Estimates from a network trained on simulations for real and hypothetical materials:

With ML-r2SCAN+rVV10, we obtain for rock salt-structured MgO(110) with a CuPd(110) overlayer (remark: this method failed a lab check) a W<sub>sep</sub> of 1.93 J m⁻².

With ML-r2SCAN+rVV10, we obtain for triclinic Nb<sub>12</sub>H<sub>14</sub>S<sub>6</sub>Mn (P-1, No. 2) a predicted bandgap energy of 0.00 eV.

With ML-r2SCAN+rVV10, we obtain for tetragonal Na<sub>8</sub>MgCd<sub>7</sub>As<sub>8</sub> (P4/nmm, No. 129) an isotopically pure average lattice thermal conductivity at 300 K (r2SCAN, BTE) of 0.99 W m⁻¹ K⁻¹.

Calculations on monoclinic CaAl<sub>2</sub>SiO<sub>6</sub> (P2/c, No. 13) with ML-r2SCAN yield a m<sub>h</sub>* of 4.5 m₀.

With ML-r2SCAN, we obtain for tetragonal Rh<sub>2</sub>TaGe (I4/mmm, No. 139) a plasma frequency ω<sub>p</sub> of 4.08 eV.

With ML-r2SCAN with hybrid band edges, we obtain for Zn<sub>0.8</sub>Hf<sub>0.2</sub>O<sub>1.2</sub>/single-layer MoS<sub>2</sub> (remark: a learned potential made the glass; this method failed a lab check) an electron injection barrier of 1.10 eV.

Calculations on a neutral missing cadmium atom in monoclinic Cd<sub>3</sub>Zn<sub>4</sub>Na<sub>4</sub>Se<sub>12</sub> (Cc, No. 9) (Cd-rich) with ML-r2SCAN yield an E<sub>form</sub> of 2.48 eV.

Calculations on monoclinic CuAlSeS (Cc, No. 9) (T/K = 300) with ML-r2SCAN yield a monoisotopic lattice thermal conductivity of 5.8 W m⁻¹ K⁻¹.

With ML-r2SCAN with HSE06 band edges, we obtain for Li on Zn's site in CaZn2As2 (P-3m1) (remark: further charges may be stable) an acceptor level (0/-) above E<sub>v</sub> of 0.01 eV.

With ML-r2SCAN+rVV10, we obtain for bilayer Sb2Se3 (remark: this method failed a lab check) a work of separation W<sub>sep</sub> of 0.302 J m⁻².

Calculations on amorphous yttrium aluminum silicon oxynitride (Y<sub>0.41</sub>Al<sub>0.39</sub>Si<sub>0.2</sub>O<sub>1.067</sub>N<sub>0.356</sub>) with ML-r2SCAN (remark: a learned potential made the glass) yield a predicted band gap including tail states of 3.36 eV.

Calculations on Ba(110) on HfGeO4(001) (scheelite structure) with ML-r2SCAN+rVV10 (remark: this method failed a lab check) yield a W<sub>sep</sub> of 1.57 J m⁻².

Calculations on ZrTiVO6 (Pmn21) (at 300 K) with ML-r2SCAN+U yield a monoisotopic lattice thermal conductivity of 5.0 W m⁻¹ K⁻¹.

Calculations on PdSnTe4 (P2/m) with ML-r2SCAN+rVV10 yield a bulk modulus B<sub>0</sub> of 47.1 GPa.

With ML-HSE06, we obtain for triclinic C<sub>20</sub>H<sub>15</sub>VO<sub>3</sub> (P-1, No. 2) a predicted bandgap energy of 3.03 eV.

With ML-r2SCAN, we obtain for Sr3Ca3V14Ir2Os2 (I-4m2) a plasma frequency ω<sub>p</sub> of 1.90 eV.